Machine-learning estimates for real and hypothetical materials

At the ML-r2SCAN+rVV10 level, NbMoHg3As5 in C2221 shows a formation energy of -0.04 eV/atom.

At the ML-r2SCAN with HSE06's shift level, melt-quenched amorphous Sn0.32Ag0.09As0.34Se0.25 (remark: a learned potential made the glass; this method failed a lab check) shows a predicted Tauc gap of 0.35 eV.